Surrogate-model predictions.

In2 Mg1 Ru7 Ti3 [Cmce] by ML-r²SCAN => cell volume per atom 15.0 Å³/atom